Estimates, from a fitted model

Columns: ML-estimated polycrystalline bulk modulus [GPa]; ML-estimated total thermal conductivity [W/mK]; ML-estimated enthalpy of formation [eV/atom]
cubic InN₆ (Pm-3m, No. 221) = 23.4 3.75 0.60
CeHfO4 = 199 6.3 -3.8
TiRh₂B₂C = 248 18.7 -0.52
In0.4187Ga0.3713Bi1.15S3.06 = 39.6 0.68 -0.51
Sr₃HoIr₂O₉ = 156 2.06 -2.4
Cr3C3N8 = 97 7.8 -0.17
Y₂BRh = 93 9.9 -0.67
Re₃C = 394 30.9 -0.10
Zn₂SiS₄ = 60 3.13 -1.0
CoN₂ = 230 40.2 0.24
AlCoAu₂ = 171 28.2 -0.25
ReNiFeRu = 265 29.1 -0.01
Cd4N = 63 14.4 0.21
Mn0.3Zn4Co0.7S5 = 75 4.00 -0.9
CeHfO₃ = 170 4.44 -3.7
KLuH₄ = 31.0 3.66 -0.49
Rb₇O₁₀ = 27.9 0.99 -1.1
CaGd₂Al₂O₇ = 179 2.97 -3.6
Zr₀.₇Ti₀.₃O₂ = 164 3.46 -3.6
Al12LaRu4 = 125 5.7 -0.56
cubic Nb₃Mg (Pm-3n, No. 223) = 137 13.7 0.02
rhombohedral CaGdPO (R-3m, No. 166) = 85 3.08 -2.6
Al₂Mo₂C = 174 13.4 -0.29
PbReO₄ = 50 1.81 -1.6
TiMnNbC = 182 22.5 -0.48
cubic TaC₀.₁₉₆N₀.₇₈₄ (Fm-3m, No. 225) = 339 46.4 -1.0
MgCu₃H₈ = 44.2 2.73 0.05
CdKSi₃ = 51 11.0 -0.07
hexagonal Co₁.₀₂Ta₃Se₀.₃S₅.₇ (P6₃22, No. 182) = 98 3.28 -1.1
Ba₄Na₃Eu₃Fe₁₂Si₁₄ = 64 2.91 -0.41
Mo₃Tl₅.₂Te₁.₈ = 44.6 1.40 -0.01
Zr₂N = 164 27.8 -1.4